These calculated values have been blurred a little, so none is exact

compound	space group	system	theory	remark	Em in the (0 0 1) plane [eV]
bulk 2H-WS2	-	migration of the Hf interstitial, q=0	approximate r2SCAN	In r2SCAN a form with the displaced host atom further from the guest, or the host further rearranged, lies up to 0.2 eV below the lowest compact form; If the spin changes on the way, to 2 unpaired electrons, the barrier in r2SCAN could be as low as 0.64 eV; If the spin changes on the way, to 2 unpaired electrons, the barrier in HSE06 could be as low as 0.69 eV	0.94
SiC	P63mc	K migration by the interstitial mechanism, 4H, charge +1	approximate r2SCAN	r2SCAN's barrier changed by -0.42 eV from the smaller supercell to the larger, so it may not be converged in the cell's size; At the highest saddle the closed shell isn't the lowest electronic state	2.37